At the ML-HSE06 + SOC level, In0.9375Ga0.0625As/In0.5625Ga0.4375As0.9375Sb0.0625 on GaSb(001) (remark: this method failed a lab check) shows an electron barrier from the first layer into the second of 0.06 eV.